Estimates for ideal, clean interfaces

According to ML-estimated r2SCAN+rVV10, tetragonal MgAs₄(101) on a tetragonal Si₃Ge(110) [diamond structure (100)] substrate has a work of separation of 1.36 J/m².

According to ML-estimated r2SCAN+rVV10, P3121 GaPO4(0001) on P63/mmc MoTe2(0001) has a work of separation of 0.34 J/m².